Surrogate-model predictions

Formula  Theory  Remark  W_sep [J m⁻²]
fluorite-structured barium fluoride (110) with a thallium(0001) overlayer  ML-estimated r2SCAN+rVV10  this method failed a lab check: a work of adhesion's change between two substrates  0.33
Zr3O(0001) on trigonal silica(10-10)  ML-estimated r2SCAN+rVV10  this method failed a lab check: work of separation  3.78
osmium(10-10) on NdCd(100)  ML-estimated r2SCAN+rVV10  -  3.96
tungsten diboride (10-12) on diniobium carbide (201)  ML-estimated r2SCAN+rVV10  -  5.28
NbRu(101) on BaAgP(10-10)  ML-estimated r2SCAN+rVV10  this method failed a lab check: work of separation  1.84
P63/mmc Tc(10-10) on I23 Bi12SiO20(110)  ML-estimated r2SCAN+rVV10  this method failed a lab check: work of separation  2.01
Co2MnSi(110) on Ta3Al2C(110)  ML-estimated r2SCAN+rVV10  -  3.83
P63/mmc Ti2InN(0001) on R-3m RbLuSe2(0001)  ML-estimated r2SCAN+rVV10  this method failed a lab check: work of separation  0.38
R-3m KDyS2(0001) on I41/amd ScVO4(100)  ML-estimated r2SCAN+rVV10  -  0.33
P63/mmc WSe2(0001) on F-43m GaSb(111)A  ML-estimated r2SCAN+rVV10  -  0.32
Pb(001) on LiTaO3(10−10) (lithium niobate structure)  ML-estimated r2SCAN+rVV10  this method failed a lab check: a work of adhesion's change between two substrates  0.38
nickel antimonide (0001) on Cs2Se3(110)  ML-estimated r2SCAN+rVV10  this method failed a lab check: work of separation  1.21
TaRu(111) on magnesium bromide (0001)  ML-estimated r2SCAN+rVV10  this method failed a lab check: work of separation  0.42
Cu3Au(110) on magnesium silicon nitride (010)  ML-estimated r2SCAN+rVV10  this method failed a lab check: work of separation  1.58
VTc(100) on Sc3InN(110)  ML-estimated r2SCAN+rVV10  -  2.92
R-3 Y6WO12(10-11) on P63/mmc BN(0001)  ML-estimated r2SCAN+rVV10  -  0.53
Ag3Sn(001) on nickel(II) sulfide (10-11)  ML-estimated r2SCAN+rVV10  -  1.39
TiGa3(001) on rhombohedral germanium telluride (11-20)  ML-estimated r2SCAN+rVV10  this method failed a lab check: work of separation  1.31
P-62m Pd2Ge(10-10) on P4/nmm BaHCl(001)  ML-estimated r2SCAN+rVV10  this method failed a lab check: work of separation  0.6
tetragonal germanium dioxide (100) on calcium telluride (100)  ML-estimated r2SCAN+rVV10  -  0.79
C2/m Hf2Te(100) on P63/mmc Co(10-10)  ML-estimated r2SCAN+rVV10  -  2.78
calcium(111) on RbSmS2(11-20)  ML-estimated r2SCAN+rVV10  this method failed a lab check: work of separation  1.15
Ce(001) on Al-ended Ti3AlC2(0001) (312 MAX structure)  ML-estimated r2SCAN+rVV10  this method has passed no lab check, and failed one on pairs that react  2.56
titanium monoselenide (10-10) on AuSn(10-11)  ML-estimated r2SCAN+rVV10  -  1.1